Mg4TeS3 in P2/c, No. 13 by ML-HSE06 => ε_inf 5.67
Ag2ZnIn2S5 in I-42d by ML-r2SCAN => clamped-ion permittivity ε_∞ computed with the r2SCAN functional 6.44
TiTe7Se8O32 in P1 by ML-r2SCAN => clamped-ion permittivity ε_∞ computed with the r2SCAN functional 4.33
MgV2(AsO4)2F2 in P1, No. 1 by ML-HSE06 => ε_inf 3.41
ZnBeSe2 in P3m1, No. 156 by ML-r2SCAN => clamped-ion permittivity ε_∞ computed with the r2SCAN functional 5.97
GaSi2BC2N2 in P3m1, No. 156 by ML-r2SCAN => clamped-ion permittivity ε_∞ computed with the r2SCAN functional 5.81
La6WO12 in R-3, No. 148 by ML-r2SCAN => clamped-ion permittivity ε_∞ computed with the r2SCAN functional 4.37
C17H12N6O3S2 in C2/c, No. 15 by ML-r2SCAN => ε_inf 3.29
HgMgTe2 in I-42d, No. 122 by ML-r2SCAN => clamped-ion permittivity ε_∞ computed with the r2SCAN functional 7.64
Ag3ReO5 in P3121, No. 152 by ML-HSE06 => ε_inf 4.72
C13H10CuN2O6 in P-1, No. 2 by ML-r2SCAN => clamped-ion permittivity ε_∞ computed with the r2SCAN functional 3.14
Ra(O2)2 in P-1, No. 2 by ML-PBE0 => ε_inf 2.75
FrGa2PS2 in I-4m2, No. 119 by ML-r2SCAN => clamped-ion permittivity ε_∞ computed with the r2SCAN functional 5.82
BaGa2Te4 in P4/nbm, No. 125 by ML-r2SCAN and r2SCAN+rVV10 => ε_inf 7.48
Sn2ZrO6 in I4/m, No. 87 by ML-r2SCAN0 => ε_inf 3.30
Si2O3Cl2 in C2 by ML-r2SCAN => clamped-ion permittivity ε_∞ computed with the r2SCAN functional 2.27
MgAlRhO4 in Imma, No. 74 by ML-HSE06 => ε_inf 3.98
Sr3BN3 in P4/mmm, No. 123 by ML-HSE06 => ε_inf 4.65
BiTaO4 in Imm2, No. 44 by ML-r2SCAN => clamped-ion permittivity ε_∞ computed with the r2SCAN functional 5.47
MnInAlSe4 in I-4, No. 82 by ML-r2SCAN+rVV10 and HSE06 => ε_inf 5.79
LiCuSi2Te3 in Cm, No. 8 by ML-HSE06 => ε_inf 11.3
FePS in P-3m1, No. 164 by ML-HSE06 => ε_inf 16.8
BaCa(CO3)2 in C2/c, No. 15 by ML-r2SCAN => clamped-ion permittivity ε_∞ computed with the r2SCAN functional 2.73
Sr3Ti2Co2O9 in I-4, No. 82 by ML-HSE06, on the structure from r2SCAN+U => ε_inf 4.40
RaYAgSeS2 in Cmcm, No. 63 by ML-r2SCAN and r2SCAN+rVV10 => ε_inf 5.93
Mn(SO4)2 in C2/m by ML-HSE06 => ε_inf 3.38
Ba7BrClF12 in P2/m by ML-HSE06 => ε_inf 2.41
Na9Ta2Cr3CoO18 in P-31m, No. 162 by ML-r2SCAN+U and HSE06 => ε_inf 3.85
BiPO4 in I41/a by ML-r2SCAN => ε_inf 4.46
CaAl2O(BO3)2 in P-6, No. 174 by ML-r2SCAN => ε_inf 2.40
Sc3GaO6 in Cmc21, No. 36 by ML-r2SCAN => clamped-ion permittivity ε_∞ computed with the r2SCAN functional 4.36
Cs7NbO6 in R3 by ML-HSE06 => ε_inf 3.23